Estimated by a model fitted to DFT

## YF₃(010)/SrAl₄O₇(001) interface
ML-r2SCAN+rVV10 results
interface separation energy: 1.59 J/m2

## La₄Ti₃O₁₂(01-12)/Rb₂S(111) interface
ML-r2SCAN+rVV10 results
interface separation energy: 0.98 J/m2

## Cu₃NbSe₄(100)/NdS₂(010) interface
ML-r2SCAN+rVV10 results
interface separation energy: 0.97 J/m2

## TaP(103)/Pd(110) interface
ML-r2SCAN+rVV10 results
interface separation energy: 3.61 J/m2

## AlAs(110)/Nb₂O₅(100) interface
ML-r2SCAN+rVV10 results
interface separation energy: 0.85 J/m2

## La₂O₂S(0001)/Ba₂CaWO₆(101) interface
ML-r2SCAN+rVV10 results
interface separation energy: 0.92 J/m2

## LaZn₅(10-10)/CdGeAs₂(110) interface
ML-r2SCAN+rVV10 results
remark: this method failed a lab check: work of separation
interface separation energy: 2.03 J/m2

## R-3m CdCN2(01-12) on P4/nmm BiOF(001)
ML-r2SCAN+rVV10 results
interface separation energy: 0.49 J/m2

## P63/mmc Ru(10-11) on Fm-3m Ni(111)
ML-r2SCAN+rVV10 results
interface separation energy: 5.06 J/m2

## TaN-terminated TaN(0001) (ε-TaN type)–Nb(110) interface
ML-r2SCAN+rVV10 results
remark: this method has passed no lab check, and failed one on pairs that react
work of interfacial separation per unit area: 4.16 J/m2

## PdGa(100)/Nb(110) interface
ML-r2SCAN+rVV10 results
interface separation energy: 3.32 J/m2

## Pd₂B(010)/Ti₂N(110) interface
ML-r2SCAN+rVV10 results
interface separation energy: 4.41 J/m2